Task: estimate the ML-DFT (r2SCAN) result for amorphous Si-Ti-O-N (cation ratio Si:Ti = 89:11, N/(N+O) = 0.3) (remark: a learned potential made the glass).
Answer: static dielectric constant 6.28

Q: What does ML-DFT (r2SCAN) give for amorphous Al0.39Si0.32Hf0.29Ox (remark: a learned potential made the glass)?
A: The static dielectric constant is 9.0.

Q: What does ML-DFT (r2SCAN) give for amorphous Zn0.48Mg0.27Hf0.18In0.07Ox (remark: a learned potential made the glass)?
A: The static dielectric constant is 13.9.

Task: estimate the ML-DFT (r2SCAN) result for amorphous Zr0.64Y0.16Hf0.16Ti0.04Ox (remark: a learned potential made the glass).
Answer: static dielectric constant 22.6